ML estimates for possibly hypothetical materials

With ML-r2SCAN meta-GGA, we obtain for the Ti5FeNi4 (001) surface [P4/mmm, no. 123] an E_surf of 2.23 J m⁻².
Calculations on the platinum(IV) sulfide (100) surface [Pnma, no. 62] with ML-r2SCAN meta-GGA yield an E_surf of 0.27 J m⁻².
With ML-r2SCAN meta-GGA, we obtain for the (013) surface of Ca3AlP3 [Pnma] an E_surf of 0.78 J m⁻².
With ML-r2SCAN meta-GGA, we obtain for the CuTi6NbN8 (111) surface [Fm-3m, no. 225] an E_surf of 1.98 J m⁻².